Surrogate-model predictions

Q: What does estimated r²SCAN+rVV10 give for the interface between Nb (110) and Y-terminated YB2 (0001) (remark: this method has passed no lab check, and failed one on pairs that react)?
A: The ideal work of separation (W_sep) is 2.61 J m-2.

Task: estimate the estimated r²SCAN+rVV10 result for the Ag (110)/Mo5Ge3 (110) interface.
Answer: separation work 2.42 J m-2

Task: estimate the estimated r²SCAN+rVV10 result for the RuAl (110)/Hf3Te2 (001) interface.
Answer: separation work 1.1 J m-2

Q: What does estimated r²SCAN+rVV10 give for the MgO (100)/NdPdBi (100) interface?
A: The separation work is 0.64 J m-2.